Estimates for ideal, clean interfaces

Ir(110) (Fm-3m) grown on PrMg(100) (Pm-3m) / surrogate r²SCAN+rVV10 / ideal work of separation: 4.76 J/m²
R-3m KSmS2(10-14) on F-43m ZnTe(110) / surrogate r²SCAN+rVV10 / ideal work of separation: 0.38 J/m²
NbC(100) (Fm-3m) grown on YP(100) (Fm-3m) / surrogate r²SCAN+rVV10 / ideal work of separation: 1.07 J/m²
Cu(111) (Fm-3m) grown on Mg4Nb2O9(0001) (P-3c1) / surrogate r²SCAN+rVV10 (remark: this method failed a lab check: work of separation) / ideal work of separation: 0.74 J/m²
CaSnO3(100) (Pnma) grown on Mg2Si(110) (Fm-3m) / surrogate r²SCAN+rVV10 / ideal work of separation: 1.91 J/m²
NiGe(011) (Pnma) grown on NbIr3(110) (Pm-3m) / surrogate r²SCAN+rVV10 / ideal work of separation: 3.76 J/m²
Cu(100) (Fm-3m) grown on Ti2O3(01-12) (R-3c) / surrogate r²SCAN+rVV10 / ideal work of separation: 1.54 J/m²
Nb3Si2(100) (P4/mbm) grown on Zr2Se(100) (Pnnm) / surrogate r²SCAN+rVV10 / ideal work of separation: 2.3 J/m²
SrPd2(100) (Fd-3m) grown on Au(111) (Fm-3m) / surrogate r²SCAN+rVV10 / ideal work of separation: 2.29 J/m²
PdGa(100) (P213) grown on Co2AlSi2(11-20) (P-3m1) / surrogate r²SCAN+rVV10 / ideal work of separation: 2.51 J/m²
NbFeSb(110) (F-43m) grown on AlWO4(20-1) (C2/m) / surrogate r²SCAN+rVV10 / ideal work of separation: 1.12 J/m²
NbP(101) (I41md) grown on V2AlC(0001) (P63/mmc) / surrogate r²SCAN+rVV10 / ideal work of separation: 4.52 J/m²
In(101)/lithium niobate-structured LiTaO3(10−10) interface / surrogate r²SCAN+rVV10 (remark: this method failed a lab check: a work of adhesion's change between two substrates) / ideal work of separation: 0.44 J/m²
LaB6(111) (Pm-3m) grown on CsCuO(110) (Cmcm) / surrogate r²SCAN+rVV10 (remark: this method failed a lab check: work of separation) / ideal work of separation: 0.48 J/m²
Nb(110) (Im-3m) grown on LaGaO3(001) (Pnma) / surrogate r²SCAN+rVV10 (remark: this method failed a lab check: work of separation) / ideal work of separation: 2.72 J/m²
ZrB2(10-11) (P6/mmm) grown on MgCN2(01-12) (R-3m) / surrogate r²SCAN+rVV10 (remark: this method failed a lab check: work of separation) / ideal work of separation: 0.82 J/m²
Ag(001)/MnP-structured PdSi(011) interface / surrogate r²SCAN+rVV10 (remark: this method has passed no lab check, and failed one on pairs that react) / ideal work of separation: 2.19 J/m²
Bi2S3(100) (Pnma) grown on AgI(110) (F-43m) / surrogate r²SCAN+rVV10 / ideal work of separation: 0.28 J/m²
TaGe2(10-11) (P6222) grown on ZrTe(10-11) (P-6m2) / surrogate r²SCAN+rVV10 / ideal work of separation: 2.52 J/m²
Pd(001) on PtSi(210) (MnP structure) / surrogate r²SCAN+rVV10 (remark: this method has passed no lab check, and failed one on pairs that react) / ideal work of separation: 3.49 J/m²
P63/mmc Ti(0001) on Fd-3m PrPt2(110) / surrogate r²SCAN+rVV10 / ideal work of separation: 4.22 J/m²
Pm-3m HoTl(110) on Pm-3m HoMg(100) / surrogate r²SCAN+rVV10 / ideal work of separation: 1.99 J/m²
In(110) (I4/mmm) grown on HfSiO4(101) (I41/amd) / surrogate r²SCAN+rVV10 (remark: this method failed a lab check: work of separation) / ideal work of separation: 0.95 J/m²
I4/m Ti5Se4(110) on I23 Bi12GeO20(110) / surrogate r²SCAN+rVV10 (remark: this method failed a lab check: work of separation) / ideal work of separation: 1.24 J/m²